Estimates, from a fitted model

# ML-estimated atomic volume Ω [Å³]; ML-estimated shear modulus [gigapascals]; ML-estimated temperature of fusion [K]
VMgCuO4F: 11.5 47.6 1400
monoclinic Na0.8Li0.2Zr2FeF11 [No. 12]: 14.2 24.4 1000
Mo6Ag2Cr5Cs3O31: 15.7 24.3 1200
Si0.4Ge0.6P2: 18.4 39.1 1000
KBaZr2F11: 14.7 17.2 910
AgCuCs2O4: 22 11.2 1000
AlBr4O2: 27 7.6 450
Li2BaO2: 13.9 41.0 1600
H5S4BrO7: 13.3 8.1 360
TmH2IO2: 14.7 22.8 1000
orthorhombic LiBaP3O9 [No. 19]: 13.2 28.7 1200
V6CdTa2O21: 15.6 30.6 1400
CdGeN4Sn2: 14.2 67 1300
Cr6IrO12: 9.8 94 2000
Zr2Zn11N10: 11.6 80 1700
LaCCl: 22 21.6 1400
Er2GaS5Cu3: 19.0 36.4 1400
NdNa3P2O8: 12.6 37.2 1400
Ba2ScSb0.95Ga0.05O6: 13.8 99 2400
H4C6TeCl3F: 15.4 4.89 460
CuIr2Sr7O12: 14.1 47.8 1800
Cs3Eu2CdI11: 46 5.4 790
NaZn0.09Mo1.91O6: 13.7 24.5 1100
Y2Ge4N6C: 13.8 69 1500
NaHoMo2O8: 13.3 32.6 1400
MgRbH2PO5: 11.8 27.5 990
BiZnBaF: 25 19.0 1200
Nb0.06Pt0.94: 15.3 67 1900
FeHCO3: 10.7 25.6 880
Rh0.8Pd0.2: 13.9 123 2000
Ge4H8WCl3O2: 15.5 7.9 430
Rb3Mg20In14: 26 15.5 790